compound  space group  functional  electronic density of states at the Fermi level N(EF) [per eV per atom]
Mn2ZnN  C2/m  ML-r2SCAN  0.31
Ru2PdZn9  P4/mmm  ML-r2SCAN  0.40
Sr4RuGa3  Pmm2  ML-r2SCAN  0.62
Co3Ni5P2N2  C2  ML-r2SCAN  0.42
PdCu3Zn6  P21/m  ML-r2SCAN  0.26
Y2NiPSn  P4/mmm  ML-r2SCAN  0.44
Tb4HgS2  R-3m  ML-r2SCAN  0.57
Pt4Sb  Imma  ML-r2SCAN  0.51
Ti2Zn3Si2Ni2B6  Cmm2  ML-r2SCAN  0.22
Sc4GePN2  P-6m2  ML-r2SCAN  0.24
Sc5N4Te  Immm  ML-r2SCAN  0.18
TiMo2Ge6  C222  ML-r2SCAN  0.31
Ti8IrZn2  Immm  ML-r2SCAN  0.69
Zr2Ag3In  Cm  ML-r2SCAN  0.55
Nb12GaZn3  Pmmm  ML-r2SCAN  1.2
ScZrNiSi2  C2/m  ML-r2SCAN  0.44